Estimated by a model fitted to DFT

cubic TiRu(111)/rhombohedral Sb$_2$Te$_3$(0001) interface by ML-estimated r²SCAN+rVV10 (remark: this method failed a lab check: work of separation) => separation work 2.72 J/m2
tetragonal AlGaAs$_2$(001) [zincblende (100)]/cubic AlAs(100) interface by ML-estimated r²SCAN+rVV10 => separation work 1.86 J/m2
Pb(001) on Li3PO4(010) (lithiophosphate structure) by ML-estimated r²SCAN+rVV10 (remark: this method failed a lab check: a work of adhesion's change between two substrates) => ideal work of separation (W$_{sep}$) 0.32 J/m2
fluorite-type NiSi$_2$(111)/rhombohedral RbHoO$_2$(0001) interface by ML-estimated r²SCAN+rVV10 (remark: this method failed a lab check: work of separation) => separation work 0.46 J/m2
cubic ZrIr$_3$(100)/monoclinic CuAl(001) interface by ML-estimated r²SCAN+rVV10 => separation work 5.99 J/m2
C49 ZrSi$_2$(010)/SiC(110) (F$\bar{4}$3m) interface by ML-estimated r²SCAN+rVV10 (remark: this method failed a lab check: work of separation) => separation work 2.94 J/m2
tetragonal Fe$_2$B(001)/tetragonal TaP(001) interface by ML-estimated r²SCAN+rVV10 => separation work 4.75 J/m2
CsCl-type ThTe(110)/rhombohedral Sb(01$\bar{1}$5) interface by ML-estimated r²SCAN+rVV10 => separation work 1.34 J/m2
F-43m BN(110) on Cmcm CaSO4(100) by ML-estimated r²SCAN+rVV10 => separation work 0.48 J/m2
Pm-3m TiIr3(100) on Pnma Sb2Se3(100) by ML-estimated r²SCAN+rVV10 (remark: this method failed a lab check: work of separation) => separation work 2.66 J/m2
cubic PmPo(100)/rhombohedral ScBO$_3$(10$\bar{1}$4) interface by ML-estimated r²SCAN+rVV10 (remark: this method failed a lab check: work of separation) => separation work 0.75 J/m2
rhombohedral LaCuO$_2$(01$\bar{1}$2)/tetragonal AgIn$_5$Se$_8$(001) interface by ML-estimated r²SCAN+rVV10 => separation work 0.53 J/m2
cubic RuAl(111)/trigonal Sb$_2$Te(0001) interface by ML-estimated r²SCAN+rVV10 => separation work 3.47 J/m2
WC-type MoP(10$\bar{1}$1)/trigonal Ni$_2$In$_3$(01$\bar{1}$1) interface by ML-estimated r²SCAN+rVV10 => separation work 2.42 J/m2
P4/mcc NbTe4(100) on Im-3m Nb(110) by ML-estimated r²SCAN+rVV10 => separation work 1.99 J/m2
Rh(111) on top of HfGeO$_4$(112) by ML-estimated r²SCAN+rVV10 (remark: this method failed a lab check: a work of adhesion's change between two substrates) => ideal work of separation (W$_{sep}$) 2 J/m2
hexagonal Sc$_5$Ge$_3$(10$\bar{1}$0)/cubic BAs(110) interface by ML-estimated r²SCAN+rVV10 (remark: this method failed a lab check: work of separation) => separation work 2.6 J/m2
cubic Co$_2$MnSi(111)/fcc Au(111) interface by ML-estimated r²SCAN+rVV10 => separation work 3.1 J/m2
Pm-3m BaSnO3(100) on Pm-3m TlBr(110) by ML-estimated r²SCAN+rVV10 => separation work 0.61 J/m2
P4/mmm CoPt(001) on Fd-3m ZnGa2O4(100) by ML-estimated r²SCAN+rVV10 (remark: this method failed a lab check: work of separation) => separation work 2.97 J/m2
orthorhombic Sr$_2$Ta$_2$O$_7$(010)/rhombohedral AlF$_3$(11$\bar{2}$0) interface by ML-estimated r²SCAN+rVV10 => separation work 0.73 J/m2
tetragonal TiSb$_2$(101)/orthorhombic Bi$_2$SiO$_5$(100) interface by ML-estimated r²SCAN+rVV10 (remark: this method failed a lab check: work of separation) => separation work 1.68 J/m2
monoclinic TiO(20$\bar{1}$)/cubic Ca(110) interface by ML-estimated r²SCAN+rVV10 => separation work 1.59 J/m2
fcc Au(100)/face-centered cubic Ag(111) interface by ML-estimated r²SCAN+rVV10 => separation work 2.38 J/m2
hexagonal Mg(10$\bar{1}$0)/β-FeSi$_2$(110) interface by ML-estimated r²SCAN+rVV10 (remark: this method failed a lab check: work of separation) => separation work 2.02 J/m2
cubic LaAlO$_3$(110)/tetragonal CdZnTe$_2$(100) [zincblende (110)] interface by ML-estimated r²SCAN+rVV10 => separation work 0.4 J/m2
C49 ZrSi$_2$(001)/trigonal Tm$_2$O$_2$S(0001) interface by ML-estimated r²SCAN+rVV10 (remark: this method failed a lab check: work of separation) => separation work 1.59 J/m2
Pm-3m LuPd(111) on Fm-3m Ag(100) by ML-estimated r²SCAN+rVV10 => separation work 2.34 J/m2
cubic TiW(100) [bcc (100)]/cubic YPt$_3$(100) interface by ML-estimated r²SCAN+rVV10 => separation work 5.7 J/m2
Y(0001) on top of PbO(001) by ML-estimated r²SCAN+rVV10 (remark: this method failed a lab check: a work of adhesion's change between two substrates) => ideal work of separation (W$_{sep}$) 0.73 J/m2
orthorhombic ZrTe$_5$(010)/cubic ScSe(100) interface by ML-estimated r²SCAN+rVV10 => separation work 0.55 J/m2
cubic Co$_2$MnGa(110)/cubic PtSn$_2$(110) interface by ML-estimated r²SCAN+rVV10 => separation work 2.43 J/m2